Properties predicted by machine learning for possibly hypothetical materials

| Formula | Space group | Case | Theory | Heat of solution from its element [eV] |
|---|---|---|---|---|
| carbon (C) | P63/mmc | isolated In impurity | ML-r²SCAN+rVV10 | 7.61 |